Machine-learning estimates, not calculations

We ran ML-predicted HSE06 on La on Zr's site next to interstitial Co in ZrSiO4 (space group I41/amd) (remark: shallow levels aren't counted) and found that its (0/−) charge transition level above the VBM is 5.63 eV.
When Mg replacing Ti next to Nb replacing Ti in rutile (TiO2) is calculated with ML-predicted HSE06 (remark: shallow levels aren't counted), the (+/−) charge transition level above the VBM is 0.41 eV.